ML estimates for materials that may not exist (not simulated directly):

A gallium-on-niobium antisite in cubic Ra$_2$GaNbO$_6$ (space group Fm$\bar{3}$m) was studied in ML-r2SCAN with HSE06 band edges (remark: further charges may be stable), where its transition level ε(-/0) measured from the VBM equals 0.85 eV. Within ML-r2SCAN+rVV10 with HSE06 band edges, S vacancy in Na9Al2In7TeS16 (space group Pm) (remark: further charges may be stable) is found to have a transition level ε(-/0) measured from the VBM of 1.96 eV. Within ML-r2SCAN with HSE06 band edges, an oxygen vacancy defect in orthorhombic Mg$_5$(BO$_3$)$_3$F (space group Pnma) (remark: further charges may be stable) is found to have a transition level ε(-/0) measured from the VBM of 6.71 eV. Within ML-r2SCAN with HSE06 band edges, a magnesium-on-selenium antisite in hexagonal MgSe (space group P6$_3$mc) (remark: further charges may be stable) is found to have a transition level ε(-/0) measured from the VBM of 3.47 eV. An indium-on-molybdenum antisite in trigonal AgInMo$_3$O$_8$ (space group P3m1) was studied in ML-DFT-HSE06 (remark: further charges may be stable), where its transition level ε(-/0) measured from the VBM equals 1.75 eV. A manganese dopant on a rhodium site in orthorhombic BaRhO$_2$Cl (space group Cmcm) was studied in ML-r2SCAN with HSE06 band edges (remark: further charges may be stable), where its transition level ε(-/0) measured from the VBM equals 2.13 eV. Within ML-r2SCAN with HSE06 band edges, Sc on O's site in SrDy2O4 (space group Cmcm) (remark: further charges may be stable; 4f levels left out) is found to have a transition level ε(-/0) measured from the VBM of 4.32 eV. Mn on Sn's site in SrSnS3 (space group Pnma) was studied in ML-r2SCAN with HSE06 band edges (remark: further charges may be stable), where its transition level ε(-/0) measured from the VBM equals 0.98 eV. A selenium dopant on an arsenic site in rhombohedral B$_6$As (space group R$\bar{3}$m) was studied in ML-DFT-HSE06 (remark: further charges may be stable), where its transition level ε(-/0) measured from the VBM equals 3.15 eV. A lithium dopant on an iron site in monoclinic Fe$_2$(BO$_3$)F (space group Cm) was studied in ML-r2SCAN with HSE06 band edges (remark: further charges may be stable), where its transition level ε(-/0) measured from the VBM equals 1.62 eV. Within ML-DFT-HSE06, C on O's site in Sr2Ga2O5 (space group Ima2) (remark: further charges may be stable) is found to have a transition level ε(-/0) measured from the VBM of 2.29 eV. Within ML-r2SCAN with HSE06 band edges, the aluminum self-interstitial in monoclinic Ca$_{11}$Al$_2$As$_6$P$_4$ (space group C2/c) (remark: further charges may be stable) is found to have a transition level ε(-/0) measured from the VBM of 1.28 eV. Sr on Na's site in Na4Ce3YS8 (space group R-3m) was studied in ML-r2SCAN+rVV10 with HSE06 band edges (remark: further charges may be stable), where its transition level ε(-/0) measured from the VBM equals 2.97 eV. Within ML-r2SCAN+rVV10 with HSE06 band edges, Se on Sn's site in In4SnSe7 (space group Pc) (remark: further charges may be stable) is found to have a transition level ε(-/0) measured from the VBM of 1.22 eV. Within ML-DFT-HSE06, a magnesium dopant on an aluminum site in monoclinic Na$_2$Al$_2$Se$_3$ (space group C2/m) (remark: further charges may be stable) is found to have a transition level ε(-/0) measured from the VBM of 0.55 eV. Within ML-r2SCAN with HSE06 band edges, Ag on Ga's site in Zn2GaPN4 (space group I-4) (remark: further charges may be stable) is found to have a transition level ε(-/0) measured from the VBM of 1.71 eV.